Surrogate-model predictions

Task: estimate the ML-predicted HSE06 result for a pair made of Sn at the Sc position and Zr at the Sc position in C-type Sc2O3.
Answer: association energy (isolated defects minus complex) for (Sn_Sc-Zr_Sc)²⁺ from Sn_Sc⁺ + Zr_Sc⁺ -0.19 eV

Task: estimate the estimated HSE06 result for a pair made of Ge at the Ga position and Lu at the Ga position in wurtzite GaN [P6_3mc, #186].
Answer: association energy (isolated defects minus complex) for (Ge_Ga-Lu_Ga)⁺ from Ge_Ga⁺ + Lu_Ga⁰ 0.04 eV

Q: What does ML-estimated HSE06 give for a pair made of C at the Zr position and S at the O position in monoclinic ZrO2?
A: The association energy (isolated defects minus complex) for (C_Zr-S_O)⁴⁻ from C_Zr⁴⁻ + S_O⁰ is 1.89 eV.

Task: estimate the estimated HSE06 result for a pair made of a substitutional Pt atom and interstitial Mn in c-Si.
Answer: association energy (isolated defects minus complex) for (Pt_Si-Mn_i)⁻ from Pt_Si⁻ + Mn_i⁰ 1.46 eV

Q: What does ML-estimated HSE06 give for a pair made of Mg at the Ga position and interstitial Ni in zinc-blende GaAs [F-43m, #216]?
A: The association energy (isolated defects minus complex) for (Mg_Ga-Ni_i)⁻ from Mg_Ga⁻ + Ni_i⁰ is 0.22 eV.

Q: What does surrogate HSE06 give for Ba on Sr's site next to interstitial H in tetragonal SrTiO3 [I4/mcm]?
A: The association energy (isolated defects minus complex) for (Ba_Sr-H_i)⁺ from Ba_Sr⁰ + H_i⁺ is -0.19 eV.

Q: What does ML-predicted HSE06 give for S on O's site next to a vacancy of Ga in InGaZnO4 [P2/m] (an ordered alloy)?
A: The association energy (isolated defects minus complex) for Fermi energy at the conduction band edge is 0.75 eV.

Task: estimate the ML-predicted HSE06 result for a pair made of interstitial Li and interstitial N in α-Ge.
Answer: association energy (isolated defects minus complex) for (Li_i-N_i)⁺ from Li_i⁺ + N_i⁰ 0.59 eV

Q: What does ML-estimated HSE06 give for a pair made of Be at the Sn position and Na at the Sn position in rutile SnO2 [P4_2/mnm, #136]?
A: The association energy (isolated defects minus complex) for neutral defects is 2.1 eV.

Task: estimate the surrogate HSE06 result for a pair made of N at the O position and Sn at the La position in A-La2O3.
Answer: association energy (isolated defects minus complex) for (N_O-Sn_La)⁴⁺ from N_O³⁺ + Sn_La⁺ 0.85 eV

Task: estimate the surrogate HSE06 result for a pair made of an O-on-N antisite and a Si-on-N antisite in sinoite (Si2N2O).
Answer: association energy (isolated defects minus complex) for (O_N-Si_N)⁺ from O_N⁺ + Si_N⁰ 0.23 eV

Task: estimate the surrogate HSE06 result for a pair made of Cl at the O position and Mo at the Ga position in monoclinic Ga2O3.
Answer: association energy (isolated defects minus complex) for (Cl_O-Mo_Ga)²⁺ from Cl_O⁺ + Mo_Ga⁺ -0.56 eV

Task: estimate the surrogate HSE06 result for Nb on Hf's site next to interstitial Cu in monoclinic HfO2 [P21/c].
Answer: association energy (isolated defects minus complex) for (Nb_Hf-Cu_i)²⁻ from Nb_Hf⁻ + Cu_i⁻ 0.2 eV

Task: estimate the estimated HSE06 result for a pair made of Te at the O position and Zr at the In position in bixbyite In2O3 [Ia-3, #206].
Answer: association energy (isolated defects minus complex) for (Te_O-Zr_In)⁷⁺ from Te_O⁶⁺ + Zr_In⁺ -1.53 eV

Q: What does estimated HSE06 give for a pair made of Ge at the Si position and P at the O position in alpha-quartz SiO2 [P3_221, #154]?
A: The association energy (isolated defects minus complex) for (Ge_Si-P_O)³⁺ from Ge_Si⁰ + P_O³⁺ is 2.11 eV.

Q: What does estimated HSE06 give for a pair made of Sc at the W position and a W-site vacancy in 2H-WS2 [P6_3/mmc, #194]?
A: The association energy (isolated defects minus complex) for (Sc_W-V_W)⁻ from Sc_W⁻ + V_W⁰ is 1.12 eV.